Surrogate-model predictions

At the surrogate r²SCAN+rVV10 level, Pm-3m ZrRh3(100) on P63/mmc Pt2Si3(10-10) shows an ideal work of separation of 4.32 J/m^2.
At the surrogate r²SCAN+rVV10 level, CsS (101) [Immm] covered by CuGaS$_2$ (110) [I$\bar{4}$2d] shows an ideal work of separation of 0.34 J/m^2.
At the surrogate r²SCAN+rVV10 level, P6/mmm YSi2(10-11) on P-3m1 Sc2C(01-11) shows an ideal work of separation of 2.14 J/m^2.
According to surrogate r²SCAN+rVV10, InP (110) [F$\bar{4}$3m] covered by CaSnO$_3$ (010) [Pnma] has an ideal work of separation of 1.13 J/m^2.
According to surrogate r²SCAN+rVV10, P42/mnm RuO2(110) on Pm-3m TiRu(100) has an ideal work of separation of 6.51 J/m^2.
According to surrogate r²SCAN+rVV10, Pnma CoB(210) on P-62m SrP(10-10) (remark: this method failed a lab check: work of separation) has an ideal work of separation of 2.12 J/m^2.
At the surrogate r²SCAN+rVV10 level, Rb$_2$Te (111) [Fm$\bar{3}$m] covered by K$_3$AuO (110) [Pm$\bar{3}$m] shows an ideal work of separation of 0.46 J/m^2.
At the surrogate r²SCAN+rVV10 level, In$_4$Te$_3$ (010) [Pnnm] covered by Sr$_3$P$_2$O$_8$ (01$\bar{1}$2) [R$\bar{3}$m] shows an ideal work of separation of 0.38 J/m^2.